AgMg(110) on Hf-ended SrHfO3(101) (orthorhombic perovskite structure) / ML-r2SCAN+rVV10 with HSE06 band edges / electron barrier: 1.94 eV
Ce(001)/NaF(001) (rock salt structure) / ML-r2SCAN+rVV10 with HSE06 band edges / electron barrier: 1.79 eV
Ga(010)/HfO2(001) (tetragonal zirconia structure) / ML-r2SCAN+rVV10 with HSE06 band edges / electron barrier: 1.64 eV
CuZn(110)/NaCl(001) (rock salt structure) / ML-r2SCAN+rVV10 with HSE06 band edges / electron barrier: 3.44 eV
Pb(111)/BaWO4(001) (scheelite structure) / ML-r2SCAN+rVV10 with HSE06 band edges / electron barrier: 2.02 eV
Na(110) on NaF(001) (rock salt structure) / ML-r2SCAN+rVV10 with HSE06 band edges / electron barrier: 1.92 eV
TiN(001)/ZrO2(101) (tetragonal zirconia structure) / ML-r2SCAN+rVV10 with HSE06 band edges / electron barrier: 1.14 eV
In(101)/GeO2(110) (rutile structure) / ML-r2SCAN+rVV10 with HSE06 band edges / electron barrier: 0.42 eV